Task: estimate the ML-HSE06 + SOC result for Ga0.875Al0.125N/In0.1875Al0.5625Ga0.25N, (0001) orientation, at the in-plane lattice constant of GaN (remark: this method failed a lab check).
Answer: conduction band offset of In0.1875Al0.5625Ga0.25N with respect to Al0.125Ga0.875N -0.06 eV

Task: estimate the ML-r²SCAN with hybrid band edges result for GaN with an a-Mg0.8Ge0.2O1.2 overlayer (remark: a learned potential made the glass; this method failed a lab check).
Answer: electron barrier height 1.03 eV

Task: estimate the ML-r²SCAN result for ScNbRhAl3 (Cmmm).
Answer: shear modulus of elasticity 77 GPa

Q: What does ML-r²SCAN+U give for rhombohedral CaCo(PO4)2 (R-3, #148)?
A: The electron band mass is 11.6 m0.

Q: What does ML-r²SCAN with HSE06 band edges give for As on Sb's site in Zr2Pt2GaSb (I-42d) (remark: further charges may be stable)?
A: The (0/−1) charge transition level above the VBM is 1.49 eV.

Q: What does ML-GGA-PBEsol give for tetragonal Li4ZnTi8V4N17 (I4/m, #87)?
A: The shear modulus of elasticity is 173 GPa.

Q: What does ML-r²SCAN with HSE06 band edges give for a Ti_Ge center in cubic germanium (Fd-3m, #227) (in the growth that favours it most) (remark: further charges may be stable)?
A: The formation energy with the Fermi level at midgap is 2.58 eV.

Q: What does ML-HSE give for a N_O center in monoclinic Sr2ZnO3 (C2/c, #15) (remark: further charges may be stable)?
A: The (+1/0) charge transition level above the VBM is 0.90 eV.

Task: estimate the ML-r²SCAN+rVV10 result for hexagonal Cs12K8Na3CuSb8 (P-6c2, #188).
Answer: electron band mass 0.251 m0

Task: estimate the ML-r²SCAN result for monoclinic La4Au2C (C2/m, #12).
Answer: bulk modulus B 51.3 GPa

Task: estimate the ML-HSE06 + SOC result for In0.5Ga0.5As/In0.6875Al0.3125P on InP(001) (remark: this method failed a lab check).
Answer: conduction band offset of In0.6875Al0.3125P with respect to In0.5Ga0.5As 0.71 eV

Q: What does ML-r²SCAN with HSE06 band edges give for a vanadium antisite on the S site in monoclinic Na3PuV2S6 (C2/m, #12) (remark: further charges may be stable)?
A: The (+1/0) charge transition level above the VBM is 0.85 eV.